Properties predicted by machine learning for materials that may not exist.

When amorphous Si62Se24S7Te7 is calculated with ML-r2SCAN with HSE06's shift (remark: a learned potential made the glass; this method failed a lab check), the predicted optical gap E_opt from Tauc extrapolation is 1.5 eV. When a (10-11) slab of trigonal CsBiHgBr6 in P312, trigonal is calculated with ML-r2SCAN+rVV10, the ionization potential is 6.7 eV. When monoclinic Rb2(OH)Br in P2_1/m, monoclinic is calculated with ML-r2SCAN+rVV10, the modulus of rigidity is 8 GPa. We ran ML-r2SCAN+rVV10 with HSE06 band edges on monolayer PtS2 on MoSi2(110) (remark: this method failed a lab check) and found that its barrier height Φ_Bn is 1.0 eV. When hexagonal BaCu3Au2 in P6/mmm, hexagonal is calculated with ML-r2SCAN, the modulus of rigidity is 27 GPa. When Sb on Si's site in Si(SO3)2 in P21/c is calculated with ML-r2SCAN with HSE06 band edges (remark: further charges may be stable), the (0/+1) level relative to the valence band maximum is 3.2 eV. We ran ML-r2SCAN+rVV10 on a Fm-3m PbS(100)/P6_3/mmc K3Sb(10-11) stack (remark: this method failed a lab check) and found that its separation work is 0.6 J/m^2. When a (001) slab of monoclinic Ti2GaSi in P2_1/m, monoclinic is calculated with ML-r2SCAN, the workfunction is 3.8 eV. We ran ML-r2SCAN+rVV10 with HSE06 band edges on a R-3m NaHoS2(10-14)/Fd-3m Ge(110) junction, coincidence cell 2 (remark: 4f levels left out) and found that its hole barrier from the film into the substrate is -2.3 eV. We ran ML-r2SCAN+rVV10 with HSE06 band edges on Fd-3m PrMg2(100) on top of I4/m Ba2CaWO6(001) (remark: this method failed a lab check; 4f levels left out) and found that its barrier height Φ_Bn is 0.2 eV. When a PbSnO3/BaGeO3 heterostructure (substrate: KTa0.75Nb0.25O3(001)) is calculated with an ML model of a dielectric-dependent hybrid + spin-orbit coupling (remark: this method failed a lab check), the hole barrier from the first layer into the second layer is 0.4 eV. When a (011) slab of orthorhombic Al3SbO7 in C222_1, orthorhombic is calculated with ML-r2SCAN, the surface formation energy is 1.3 J/m^2.